Estimated by a model fitted to DFT

formula	symmetry	system	functional	kinetic barrier to long-range diffusion [eV]
SiC	P63mc	Mg(Si) diffusing via V(Si) carrying total charge -3, 4H	ML-r2SCAN	3.49